monolayer SnS2 on Sb(0001) by ML-r²SCAN+rVV10 with HSE06 band edges (remark: this method failed a lab check) → electron barrier 0.21 eV
monolayer α-In2Se3 (tetrahedral indium down) contacted by arsenic(01-12) by ML-r²SCAN+rVV10 with HSE06 band edges (remark: this method failed a lab check) → electron barrier 0.53 eV
monolayer tungsten disulfide contacted by nickel disilicide (110) by ML-r²SCAN+rVV10 with HSE06 band edges (remark: this method failed a lab check) → electron barrier 1.01 eV
monolayer MoSSe (S side down) on Ni(111) by ML-r²SCAN+rVV10 with HSE06 band edges (remark: this method failed a lab check) → electron barrier 0.66 eV
monolayer BiOCl on CuZn(110) by ML-r²SCAN+rVV10 with HSE06 band edges (remark: this method failed a lab check) → electron barrier -0.12 eV
monolayer MoTe2 on Bi(0001) by ML-r²SCAN+rVV10 with HSE06 band edges (remark: this method failed a lab check) → electron barrier 0.30 eV
monolayer WSSe (S side down) contacted by cobalt disilicide (110) by ML-r²SCAN+rVV10 with HSE06 band edges (remark: this method failed a lab check) → electron barrier 0.58 eV
monolayer tin monoxide contacted by Ti2CCl2 by ML-r²SCAN+rVV10 with HSE06 band edges (remark: this method failed a lab check) → electron barrier 2.63 eV